# Output of a DFT surrogate for possibly hypothetical materials (not simulated directly)

ML-r²SCAN+rVV10 with HSE06 band edges run on zirconium dodecaboride (100)/lead selenide (100) Schottky contact (remark: this method failed a lab check) finished: electron barrier = -0.27 eV
ML-r²SCAN+rVV10 with HSE06 band edges run on palladium(100)/HgCdO2(11-1) Schottky contact (remark: this method failed a lab check) finished: electron barrier = 0.23 eV
ML-DFT-r2SCAN run on tetragonal HfBa2OS3(001) surface (No. 139) finished: surface energy = 0.32 J/m2
ML-DFT-r2SCAN run on La0.75Pt0.13Zr0.07Y0.05 metallic glass (remark: a learned potential made the glass) finished: formation energy = -0.25 eV/atom
ML-DD-RSH-CAM run on tetragonal TiBa3Te5 (No. 140), Te interstitial (Te_i) (remark: further charges may be stable) finished: transition level above valence band (+1/0) = 0.17 eV
ML-r²SCAN+rVV10 with HSE06 band edges run on Co2MnSi(110)/gallium arsenide (110) Schottky contact (remark: this method failed a lab check) finished: electron barrier = 0.31 eV
ML-r²SCAN with HSE06 band edges run on NbB on In2AsP(001) (remark: this method failed a lab check) finished: electron barrier = 0.03 eV
ML-r²SCAN+rVV10 with HSE06 band edges run on monolayer PdS2 on PtTe (remark: this method failed a lab check) finished: electron barrier = 0.83 eV
ML-r²SCAN+rVV10 run on a-Si0.69Te0.16Al0.15O1.925 (remark: a learned potential made the glass) finished: formation energy = -2.69 eV/atom
ML-r²SCAN, quasi-harmonic to first order run on monoclinic Ga4Sb4S9O3 (No. 9) finished: mean linear thermal expansion at 300 K by r2SCAN = 10.2 10⁻⁶/K
ML-HSE06 on a learned potential's paths run on Y2Zr2O7 (Fd-3m), Y migration by the vacancy mechanism, charge: 3, path: the easiest finished: migration barrier = 2.34 eV
ML-r²SCAN+rVV10 run on monoclinic ScCuSrTe3 (No. 11) finished: hole mass = 0.51 m_e